At the ML-r2SCAN level, Ag2Sb3O7F (I4/mmm) shows a ħω_p,min of 0.89 eV.

At the ML-r2SCAN level, LaMg6Sb2 (lanthanum magnesium antimonide) (P4/mmm) shows a ħω_p,min of 3.84 eV.

According to ML-r2SCAN+U, Cu2CrF6 (copper chromium fluoride) (P-1) has a ħω_p,min of 0.12 eV.

According to ML-r2SCAN+rVV10, La4GeO2Se (P2/m) has a ħω_p,min of 2.41 eV.

At the ML-r2SCAN level, Hf3Mg6Si8Ni18Pt (Immm) shows a ħω_p,min of 2.05 eV.

At the ML-r2SCAN level, Au2IrAg9Zn15Ca3 (Pm) shows a ħω_p,min of 3.70 eV.

According to ML-r2SCAN, Y2Nb2N3 (yttrium niobium nitride) (C2/m) has a ħω_p,min of 2.32 eV.

At the ML-r2SCAN level, intermetallic CaAg3In3 (P63/mmc) shows a ħω_p,min of 4.84 eV.

At the ML-r2SCAN level, Ti8Ta4Te3Se (R-3m) shows a ħω_p,min of 2.06 eV.

At the ML-r2SCAN level, Cu4SeS3 (Pmn21) shows a ħω_p,min of 3.83 eV.

At the ML-r2SCAN level, intermetallic WRuAl (Cmcm) shows a ħω_p,min of 3.08 eV.

According to ML-r2SCAN+rVV10, Ag6Tl3Li3Sb2P4 (P4/mbm) has a ħω_p,min of 1.65 eV.